Predictions of a model fitted to DFT for known or invented materials:

* BaMn6Co10N8 (Pmm2, orthorhombic): ML-r2SCAN predicted band gap 0.00 eV